Surrogate-model predictions

monoclinic hafnium oxide [P2₁/c], substitutional silicon on the hafnium site neighboring substitutional iron on the hafnium site by ML-estimated HSE06 hybrid DFT → pairing energy for Fe_Hf′ + Si_Hf× -> (Fe_Hf-Si_Hf)′ (positive = bound) 0.31 eV
rutile tin dioxide, substitutional rhenium on the tin site neighboring substitutional fluorine on the oxygen site by estimated HSE06 hybrid DFT → pairing energy for neutral pair from neutral constituents (positive = bound) -0.41 eV
HfZrO4 [Pc], C on Hf's site next to W on Hf's site, an ordered alloy by ML-HSE06 hybrid DFT → pairing energy for neutral pair from neutral constituents (positive = bound) 0.51 eV
h-BN [P63/mmc], interstitial F next to interstitial N by ML-HSE06 hybrid DFT → pairing energy for Fᵢ′ + Nᵢ× -> (Fᵢ-Nᵢ)′ (positive = bound) 1.27 eV
ZB gallium arsenide, substitutional titanium on the gallium site neighboring substitutional sulfur on the arsenic site by estimated HSE06 hybrid DFT → pairing energy for S_As• + Ti_Ga× + e⁻ -> (S_As-Ti_Ga)× (positive = bound) 0.3 eV
cubic indium oxide, carbon interstitial neighboring substitutional aluminum on the indium site by surrogate HSE06 hybrid DFT → pairing energy for Al_In× + Cᵢ× -> (Al_In-Cᵢ)× (positive = bound) 0.72 eV
w-aluminum nitride, substitutional sulfur on the nitrogen site neighboring substitutional nickel on the aluminum site by ML-HSE06 hybrid DFT → pairing energy for Fermi level at the conduction band minimum (positive = bound) 1.7 eV
monoclinic zirconia, substitutional tungsten on the zirconium site neighboring substitutional scandium on the zirconium site by surrogate HSE06 hybrid DFT → pairing energy for neutral pair from neutral constituents (positive = bound) 3.23 eV
carbon [Fd-3m], chlorine interstitial neighboring a nickel substitutional by ML-predicted HSE06 hybrid DFT → pairing energy for Fermi level at the conduction band minimum (positive = bound) 1.72 eV
quartz (silica) [P3₂21], substitutional zinc on the silicon site neighboring substitutional carbon on the silicon site by estimated HSE06 hybrid DFT → pairing energy for C_Si× + Zn_Si′ -> (C_Si-Zn_Si)′ (positive = bound) 1.12 eV
zirconium silicate [I4₁/amd], substitutional tungsten on the zirconium site neighboring substitutional tungsten on the silicon site by surrogate HSE06 hybrid DFT → pairing energy for W_Si•• + W_Zr•• -> (W_Si-W_Zr)•••• (positive = bound) -0.96 eV
calcium fluoride [Fm-3m], manganese interstitial neighboring substitutional bromine on the fluorine site by surrogate HSE06 hybrid DFT → pairing energy for Fermi level in the middle of the gap (positive = bound) 0.54 eV